Machine-learning estimates, not calculations

Zn2SnO4(001) [spinel (100)] deposited on NaRhO2(10-14) by estimated r²SCAN+rVV10 → work of separation 2.4 J/m²
I-42d MgSiAs2(001) on Pm-3m CsCl(100) by estimated r²SCAN+rVV10 → work of separation 1 J/m²
Fddd TiGe2(010) on Fm-3m PrN(100) by estimated r²SCAN+rVV10 (remark: this method failed a lab check: work of separation) → work of separation 1.3 J/m²
Pnma NiSi(001) on P-3m1 MgAl2C2(10-11) by estimated r²SCAN+rVV10 (remark: this method failed a lab check: work of separation) → work of separation 2.2 J/m²